Estimates from a network trained on simulations for known or invented materials:

compound, functional, γ_int [J m⁻²]
TaGe2 on InAlP2(001), ML-r2SCAN, 1.07
interface between TiAl3 and GaAs(001), ML-r2SCAN, 0.91
interface between PtGe and ZnO(000-1), ML-r2SCAN, 1.23
interface between Er and Ga2AsP(110), ML-r2SCAN, -3.27
interface between Ni2B and InGaAs2(110), ML-r2SCAN, 1.22
PtGe2 on β-Ga2O3(001), ML-r2SCAN, 1.33
HfGa2 on GaP(110), ML-r2SCAN, 0.91
interface between Sc5Si3 and CdS(0001), ML-r2SCAN, -1.67